Surrogate-model predictions

ML-predicted HSE06 gives the Se_{N}–Mn_{Al} pair in wurtzite aluminium nitride [No. 186] an Eb (n-type limit, EF = Ec, positive if bound) of 1.07 eV.
ML-predicted HSE06 predicts that the S_{O}–Li_{Hf} pair in m-hafnium(IV) oxide has an Eb (neutral defects, positive if bound) of 4.7 eV.
ML-estimated HSE06 predicts that the Y_{Si}–Li_{Si} pair in low quartz (silicon(IV) oxide) has an Eb (EF = Ev + Eg/2, positive if bound) of 0.95 eV.
estimated HSE06 predicts that the O_{Si}–C_{Si} pair in zinc-blende Si₀.₅Ge₀.₅ (modeled as an ordered alloy) has an Eb (C_{Si}× + O_{Si}•• → (C_{Si}-O_{Si})••, positive if bound) of 0.26 eV.
estimated HSE06 predicts that the Sc_{C}–P_{Si} pair in 4H-carborundum has an Eb (neutral defects, positive if bound) of 3.05 eV.
surrogate HSE06 gives Ca on Ga's site next to interstitial K in wurtzite GaN [P63mc] an Eb (Ca_{Ga}× + Kᵢ• → (Ca_{Ga}-Kᵢ)•, positive if bound) of 0.36 eV.
estimated HSE06 predicts that Sb on Ge's site next to interstitial Ge in diamond-cubic Ge [Fd-3m] has an Eb (Sb_{Ge}• + Geᵢ× + e⁻ → (Sb_{Ge}-Geᵢ)×, positive if bound) of 0.16 eV.
surrogate HSE06 predicts that the In_{Si}–Fe_{Si} pair in orthorhombic disilicon dinitride oxide [No. 36] has an Eb (neutral defects, positive if bound) of 0.55 eV.
ML-HSE06 gives the Hf_{Sn}–Ga_{Sn} pair in rutile tin(IV) oxide [No. 136] an Eb (Ga_{Sn}′ + Hf_{Sn}× → (Ga_{Sn}-Hf_{Sn})′, positive if bound) of 0.11 eV.
estimated HSE06 gives the Cᵢ–F_{O} pair in monoclinic zirconium(IV) oxide [No. 14] an Eb (F_{O}• + Cᵢ× → (F_{O}-Cᵢ)•, positive if bound) of 0.21 eV.
ML-estimated HSE06 gives the Feᵢ–Clᵢ pair in cubic carbon [No. 227] an Eb (Clᵢ× + Feᵢ× → (Clᵢ-Feᵢ)×, positive if bound) of 2.3 eV.
estimated HSE06 predicts that the P_{Si}–C_{Si} pair in tetragonal zirconium(IV) silicate [No. 141] has an Eb (C_{Si}′′ + P_{Si}′ → (C_{Si}-P_{Si})′′′, positive if bound) of 0.09 eV.
ML-estimated HSE06 predicts that the Niᵢ–Hᵢ pair in theta-aluminum(III) oxide has an Eb (p-type limit, EF = Ev, positive if bound) of -1.29 eV.
surrogate HSE06 gives F on Se's site next to interstitial Se in zinc-blende ZnSe [F-43m] an Eb (EF = Ev + Eg/2, positive if bound) of 0.93 eV.
estimated HSE06 gives Fe on Ti's site next to interstitial Cr in rutile TiO2 [P42/mnm] an Eb (Fe_{Ti}′ + Crᵢ× → (Fe_{Ti}-Crᵢ)′, positive if bound) of 0.49 eV.
ML-estimated HSE06 gives the In_{Si}–C_{N} pair in β-trisilicon tetranitride an Eb (C_{N}• + In_{Si}′ → (C_{N}-In_{Si})×, positive if bound) of 1.01 eV.
surrogate HSE06 predicts that the Sc_{Ga}–Ga_{As} pair in zinc-blende gallium monoarsenide [No. 216] has an Eb (Ga_{As}′ + Sc_{Ga}× → (Ga_{As}-Sc_{Ga})′, positive if bound) of 0.18 eV.
surrogate HSE06 predicts that the Sn_{Mg}–C_{O} pair in rock-salt magnesium monoxide has an Eb (C_{O}•• + Sn_{Mg}•• → (C_{O}-Sn_{Mg})••••, positive if bound) of -0.69 eV.
ML-estimated HSE06 gives the Re_{Mo}–F_{S} pair in 2H-moly disulfide [No. 194] an Eb (F_{S}× + Re_{Mo}× → (F_{S}-Re_{Mo})×, positive if bound) of 0.39 eV.
ML-HSE06 gives the Si_{Zn}–Re_{Zn} pair in wurtzite zinc monoxide an Eb (neutral defects, positive if bound) of -0.98 eV.
estimated HSE06 gives Hf on La's site next to P on La's site in hexagonal La2O3 [P-3m1] an Eb (Hf_{La}• + P_{La}′′′ → (Hf_{La}-P_{La})′′, positive if bound) of 0.72 eV.
estimated HSE06 gives the Naᵢ–Ba_{Si} pair in diamond cubic elemental silicon an Eb (p-type limit, EF = Ev, positive if bound) of 0.08 eV.
ML-predicted HSE06 gives the Ta_{Cd}–Ga_{Cd} pair in zinc-blende cadmium(II) telluride an Eb (Ga_{Cd}• + Ta_{Cd}• → (Ga_{Cd}-Ta_{Cd})••, positive if bound) of -0.19 eV.
surrogate HSE06 gives the Cuᵢ–P_{In} pair in CuAu-I ordered In₀.₅Ga₀.₅As [No. 115] (modeled as an ordered alloy) an Eb (P_{In}•• + Cuᵢ• → (P_{In}-Cuᵢ)•••, positive if bound) of -0.5 eV.
estimated HSE06 predicts that the Hᵢ–Cd_{Ge} pair in alpha-quartz germanium(IV) oxide has an Eb (Cd_{Ge}× + Hᵢ• → (Cd_{Ge}-Hᵢ)•, positive if bound) of 1.01 eV.
ML-estimated HSE06 gives the Zn_{Ca}–C_{F} pair in alpha-calcium difluoride an Eb (neutral defects, positive if bound) of 1.72 eV.
estimated HSE06 predicts that the Si_{B}–Al_{B} pair in cubic boron monoarsenide [No. 216] has an Eb (neutral defects, positive if bound) of -0.04 eV.
ML-estimated HSE06 predicts that the W_{In}–P_{O} pair in monoclinic indium gallium zinc oxide [No. 10] (modeled as an ordered alloy) has an Eb (P_{O}• + W_{In}••• → (P_{O}-W_{In})••••, positive if bound) of -0.25 eV.
estimated HSE06 gives P on O's site next to a vacancy of Ga in beta-Ga2O3 [C2/m] an Eb (P_{O}••• + V_{Ga}′ → (P_{O}-V_{Ga})••, positive if bound) of 6.4 eV.
ML-predicted HSE06 gives the Cᵢ–Sr_{In} pair in bixbyite diindium trioxide [No. 206] an Eb (neutral defects, positive if bound) of 2.8 eV.
ML-estimated HSE06 gives the Sb_{Hf}–Hf_{O} pair in tetragonal hafnium(IV) silicate [No. 141] an Eb (neutral defects, positive if bound) of 3.13 eV.
ML-HSE06 predicts that the Naᵢ–B_{Zr} pair in monoclinic ordered Hf₀.₅Zr₀.₅O₂ [No. 7] (modeled as an ordered alloy) has an Eb (n-type limit, EF = Ec, positive if bound) of 1.23 eV.